Estimates for ideal, clean interfaces

## L10 NbIr(110) on top of TiSi2(111) [Fddd]
surrogate r2SCAN+rVV10 results
W_sep: 4.2 J/m2

## trigonal Sb2Te(0001) on top of tetragonal CuAl2(101)
surrogate r2SCAN+rVV10 results
W_sep: 0.9 J/m2

## orthorhombic PtSi(011) on top of rhombohedral Y2C(10-14)
surrogate r2SCAN+rVV10 results
W_sep: 2.7 J/m2

## Pm-3m SrTiO3(100) on Cmce Ba2PdF6(100)
surrogate r2SCAN+rVV10 results
W_sep: 1.5 J/m2

## P-3m1 ZrSe2(0001) on P63mc BeO(11-20)
surrogate r2SCAN+rVV10 results
W_sep: 0.3 J/m2

## MAX-phase Zr2InN(0001) on top of tetragonal Ca4As2O(001)
surrogate r2SCAN+rVV10 results
remark: this method failed a lab check: work of separation
W_sep: 1.4 J/m2

## I4/mcm Co2B(101) on Pm-3m FeRh(100)
surrogate r2SCAN+rVV10 results
W_sep: 4.8 J/m2

## orthorhombic Ru5Si3(110) on top of rhombohedral Ni3C(10-14)
surrogate r2SCAN+rVV10 results
W_sep: 4.4 J/m2

## orthorhombic RuSb2(010) on top of cubic CdSe(110)
surrogate r2SCAN+rVV10 results
W_sep: 0.9 J/m2

## fcc Pd(111) on top of tetragonal Pb2ZrTiO6(110) [perovskite (100)]
surrogate r2SCAN+rVV10 results
remark: this method failed a lab check: work of separation
W_sep: 1.4 J/m2

## Fm-3m AgBr(100) on Pm-3m KMgH3(100)
surrogate r2SCAN+rVV10 results
W_sep: 0.6 J/m2

## AuCu3-type TmIn3(111) on top of rhombohedral ZnPtF6(01-12)
surrogate r2SCAN+rVV10 results
remark: this method failed a lab check: work of separation
W_sep: 2.2 J/m2